Surrogate-model predictions

## CuZn(110) on In2O3(110) (bixbyite structure)
ML-estimated r²SCAN+rVV10 results
remark: this method failed a lab check: a work of adhesion's change between two substrates
W_sep: 1.57 J/m²

## Pnma NiSi(111) on Pnma PbBr2(001)
ML-estimated r²SCAN+rVV10 results
remark: this method failed a lab check: work of separation
W_sep: 0.92 J/m²

## tetragonal rubidium azide (100)/rhombohedral LaCuO2(01-12) stack
ML-estimated r²SCAN+rVV10 results
W_sep: 0.74 J/m²

## Pm-3m Cu3Au(100) on Fm-3m K2Se(110)
ML-estimated r²SCAN+rVV10 results
remark: this method failed a lab check: work of separation
W_sep: 0.9 J/m²

## P63/mmc Ti2AlN(10-10) on Fm-3m LaMg3(110)
ML-estimated r²SCAN+rVV10 results
W_sep: 1.72 J/m²

## I4/mcm Ta2B(001) on P63/mmc MnAs(10-10)
ML-estimated r²SCAN+rVV10 results
W_sep: 3.22 J/m²

## monoclinic Ir4Si5(001)/delafossite PtCoO2(0001) stack
ML-estimated r²SCAN+rVV10 results
W_sep: 5.74 J/m²

## P63/mmc Mo2GaC(0001) on I4/mmm Ba2SnO4(001)
ML-estimated r²SCAN+rVV10 results
remark: this method failed a lab check: work of separation
W_sep: 1.25 J/m²

## hexagonal cadmium selenide (10-10)/orthorhombic Ag2BaSnS4(001) stack
ML-estimated r²SCAN+rVV10 results
W_sep: 0.47 J/m²

## fcc palladium(111)/cubic lanthanum aluminate (110) stack
ML-estimated r²SCAN+rVV10 results
remark: this method failed a lab check: work of separation
W_sep: 1.49 J/m²

## I4/mmm TiH2(112) on Cmce KO(010)
ML-estimated r²SCAN+rVV10 results
remark: this method failed a lab check: work of separation
W_sep: 1.73 J/m²

## cubic TmAu(111)/413 MAX phase AlTi4N3(0001) stack
ML-estimated r²SCAN+rVV10 results
W_sep: 3.19 J/m²